Surrogate-model predictions

When TbHg(110) on YbHg(111) is calculated with ML-r2SCAN+rVV10, the ideal work of separation (W_sep) is 1.88 J/m². When K2Se3(010) on Ba3GeO(010) is calculated with ML-r2SCAN+rVV10, the ideal work of separation (W_sep) is 1.26 J/m². When Be(0001) on Zr-terminated orthorhombic perovskite-type CaZrO3(010) is calculated with ML-r2SCAN+rVV10 (remark: this method failed a lab check: a work of adhesion's change between two substrates), the separation work is 1.46 J/m². When Fd-3m Bi2Ir2O7(111) on P63/mmc Ru(0001) is calculated with ML-r2SCAN+rVV10, the ideal work of separation (W_sep) is 3.08 J/m².